ML estimates (not calculations):

compound	symmetry	case	functional	remark	result
junction between PbSn$_{x}$Ti$_{1-x}$O$_{3}$ (x = 0.25) and bismuth scandate, coherently strained to (001)-oriented Ba$_{0.5}$Sr$_{0.5}$TiO$_{3}$	-	-	an ML model of a dielectric-dependent hybrid + spin-orbit coupling	this method failed a lab check	hole barrier from the first layer into the second 0.02 eV
strontium lanthanum copper nitride SrLaCuN$_{2}$	Cmmm, orthorhombic	-	ML-r2SCAN	-	predicted band gap 0.26 eV
strontium magnesium hafnium oxide SrMg$_{2}$Hf$_{2}$O$_{7}$	I4/mmm, tetragonal	T = 300 K	ML-r2SCAN	-	isotopically pure lattice thermal conductivity 3.19 W/(m K)
intermetallic Mg$_{8}$Au$_{2}$In$_{3}$	Cmmm, orthorhombic	-	ML-r2SCAN	-	plasma frequency 5.20 eV
TiRh$_{3}$/zinc oxide (10$\bar{1}$0) Schottky contact	-	-	ML-r²SCAN with HSE06 band edges	this method failed a lab check	electron barrier -0.16 eV
R-3m Bi2Te2Se(0001) on P63/mmc CaIn2P2(0001), fit 2	-	-	ML-r²SCAN+rVV10 with HSE06 band edges	-	valence offset (film less substrate) -0.73 eV
amorphous Ti75H25 at 2.692 g/cm³	-	-	ML-r²SCAN+rVV10	a learned potential made the glass	Young's modulus 147 GPa
InBO3	R-3c	Ag on In's site	ML-DD-RSH-CAM	further charges may be stable	transition level above valence band (0/-1) 2.82 eV
tetragonal Sr$_{4}$As$_{2}$O (101)/tetragonal magnesium fluoride (110) heterointerface	-	-	ML-r²SCAN+rVV10 with HSE06 band edges	-	valence offset (film less substrate) 6.67 eV
Au$_{3}$Ir electrode on a-HfSiO$_{4}$	-	-	ML-r2SCAN	a learned potential made the glass; this method failed a lab check	effective work function 5.08 eV
BaNiScS3	Cmcm	-	ML-r2SCAN	-	plasma frequency 1.23 eV
strontium indium oxide Sr$_{4}$In$_{6}$O$_{13}$	Iba2, orthorhombic	-	ML-PBEsol	-	energy of formation -2.02 eV/atom
junction between MgS$_{1-x}$Se$_{x}$ (x = 0.875) and AlAs$_{1-x}$Sb$_{x}$ (x = 0.625), coherently strained to (001)-oriented InP	-	-	ML-HSE06 + spin-orbit coupling	this method failed a lab check	hole barrier from the first layer into the second -2.19 eV
amorphous As$_{0.03}$Se$_{0.97}$	-	-	ML-r²SCAN with HSE06's shift	a learned potential made the glass; this method failed a lab check	predicted Tauc gap 1.48 eV
amorphous Y$_{0.55}$Ta$_{0.27}$Si$_{0.18}$O$_{1.86}$	-	-	ML-r²SCAN with HSE06's shift	a learned potential made the glass; this method failed a lab check	predicted Tauc gap 5.20 eV
K$_{10}$RbTlBr$_{6}$Cl$_{6}$	C2/m, monoclinic	-	ML-r²SCAN+rVV10	-	mean electron mass 1.22 m_e
magnesium zinc tin selenide Mg$_{2}$ZnSnSe$_{4}$	P1, triclinic	-	ML-HSE06, on the structure from r²SCAN+rVV10	-	electronic permittivity in HSE06 6.37
junction between MgS$_{1-x}$Se$_{x}$ (x = 0.4375) and Al$_{x}$Ga$_{1-x}$As (x = 0.1875), coherently strained to (001)-oriented Si$_{0.625}$Ge$_{0.375}$	-	-	ML-HSE06 + spin-orbit coupling	this method failed a lab check	electron barrier from the first layer into the second -0.15 eV
zirconium titanium nitride ZrTi$_{5}$N$_{6}$	C2/m, monoclinic	(001) slab	ML-r2SCAN	-	work function 3.22 eV
lanthanum iron copper germanide La$_{2}$Fe$_{4}$CuGe$_{3}$	P4mm, tetragonal	-	ML-r2SCAN	-	bulk modulus 95 GPa
orthorhombic rhodium(III) oxide (001)/antiperovskite potassium auride oxide (110) interface, fit 3	-	-	ML-r²SCAN+rVV10	this method failed a lab check	work of separation 1.18 J/m²
P4/nmm BaHCl(001) on Fd-3m La2Hf2O7(110)	-	-	ML-r²SCAN+rVV10	this method failed a lab check	work of separation 0.41 J/m²
(111) Br1 F2 Na1 O2 surface	Cmcm	from the bulk band edges	ML-HSE06	-	ionization energy 8.66 eV
Tc$_{3}$Ti electrode on a-SiO$_{2}$	-	-	ML-r2SCAN	a learned potential made the glass; this method failed a lab check	effective work function 4.08 eV
lanthanum magnesium germanide La$_{6}$Mg$_{23}$Ge	Fm$\bar{3}$m, cubic	-	ML-r²SCAN, quasi-harmonic to first order	-	mean linear thermal expansion at 300 K by r2SCAN 16.1 10⁻⁶/K
Sr$_{6}$Al$_{5}$Zn$_{19}$In$_{3}$Au$_{9}$	P$\bar{4}$m2, tetragonal	-	ML-r2SCAN	-	predicted band gap 0.00 eV
zinc (0001)/molybdenum diselenide monolayer contact	-	-	ML-r²SCAN+rVV10 with HSE06 band edges	this method failed a lab check	electron barrier 0.57 eV
lithium calcium aluminum nitride LiCa$_{4}$Al$_{3}$N$_{6}$	Im$\bar{3}$m, cubic	-	ML-HSE06	-	predicted band gap 3.22 eV
Ba4GeAs4	P21/c	-	ML-r2SCAN	-	hole mass 1.23 m_e
Sn$_{3}$Tc electrode on a-ZrO$_{2}$, interfacial oxygen 7 nm⁻²	-	-	ML-r2SCAN	a learned potential made the glass; this method failed a lab check	effective work function 4.60 eV
amorphous Ge28B14S37Se21	-	-	ML-r²SCAN+rVV10	a learned potential made the glass	formation energy -0.31 eV/atom
Ba16Zr7TiO32	P4/mmm	-	ML-PBE0	-	energy of formation -3.20 eV/atom